At the ML-r2SCAN + SOC level, La2SiHg2Se4S3 (P-42m) shows a r2SCAN gap with SOC of 1.31 eV.
At the ML-r2SCAN meta-GGA level, La3AuSiI7 (P63, hexagonal) shows a maximum k_t² of 2.21 %.